| Compound | Space group | Functional | Interband ε2 at 5 eV |
|---|---|---|---|
| ScHf₂Ir₃ intermetallic | P4/mmm | ML-r2SCAN | 16 |
| Ti₇Cd₂Al₂C₄ (titanium cadmium aluminum carbide) | P3̄m1 | ML-r2SCAN | 11 |
| HfAu5Al4 | P4/mmm | ML-r2SCAN | 5.2 |
| Ta3W3Mo2 | Immm | ML-r2SCAN | 20 |
| La₂CoPtAg intermetallic | P4/nmm | ML-r2SCAN | 6.9 |
| Sc₃₂Sb₃AsSe₁₂S₁₂ | P4mm | ML-r2SCAN | 7.2 |
| ScZnHf₂ intermetallic | P4/mmm | ML-r2SCAN | 6.9 |
| Ta₃Cr₈Rh₁₀ intermetallic | I4/mmm | ML-r2SCAN | 10 |
| Ir₂Lu₂O₇ pyrochlore | - | ML-r2SCAN | 4.0 |
| VWRhRu | I-4m2 | ML-r2SCAN | 13 |
| ZrNbMoZn intermetallic | F4̄3m | ML-r2SCAN | 11 |
| Sr₂La₆Ga₃ intermetallic | P6̄2m | ML-r2SCAN | 4.6 |